Machine-learning estimates, not calculations

## MoS2 (P63/mmc), H(i) in the +1 charge state, bulk 2H
surrogate r2SCAN results
migration enthalpy: 0.55 eV

## rutile TiO2, Ta in interstitial configuration, q = +5
surrogate r2SCAN results
long-range migration barrier: 1.41 eV

## Si (Fd-3m), B hopping via vacancies, diamond-cubic, on Si's site, paired with a vacancy of Si, charge +1
ML-predicted r2SCAN results
rate-limiting migration barrier: 2.16 eV

## MgO, La_Mg-V_Mg pair, q = -1, rock-salt
ML-HSE06 results
diffusion barrier: 2.85 eV

## ZnO (P63mc), interstitial P with charge +1, wurtzite
ML-predicted r2SCAN results
energy barrier for diffusion (excluding formation): 1.18 eV

## rhombohedral lithium tantalate (R3c), interstitial vanadium diffusion, triply positive
ML-estimated r²SCAN results
migration barrier: 1.95 eV

## monoclinic ZrO2, interstitial Se atom, q = +2
ML-HSE06 results
migration barrier: 2.56 eV

## ZnSe (F-43m), vacancy-mediated Ag diffusion, zinc-blende, on Zn's site, paired with a vacancy of Zn, charge -3
surrogate r2SCAN results
migration barrier: 1.39 eV